Estimated by a model fitted to DFT

film of ZnSe2(110) (Pa-3) on Cu2SiS3(010) (Cc) by ML-r2SCAN+rVV10 => work per unit area to separate the interface into two free surfaces 0.54 J/m^2
film of PrMg2(111) (Fd-3m) on MnPt(110) (P4/mmm) by ML-r2SCAN+rVV10 => work per unit area to separate the interface into two free surfaces 2.93 J/m^2
film of Ti5Se4(110) (I4/m) on WSi2(001) (I4/mmm) by ML-r2SCAN+rVV10 => work per unit area to separate the interface into two free surfaces 1.43 J/m^2
film of AuZn(100) (Pm-3m) on AgGaSe2(101) (I-42d) by ML-r2SCAN+rVV10 (remark: this method failed a lab check: work of separation) => work per unit area to separate the interface into two free surfaces 1.34 J/m^2